Properties predicted by machine learning for real and hypothetical materials (not calculations):

We ran ML-r²SCAN+U on NiHf6BaTe4O24 [P1] (evaluated at temperature T = 300 K) and found that its isochoric heat capacity per unit volume is 2.44 MJ/(m³ K). We ran ML-r²SCAN+U on Ba2SrCo6Pt6S24 [Cc] (at 300 K) and found that its isochoric heat capacity per unit volume is 1.94 MJ/(m³ K).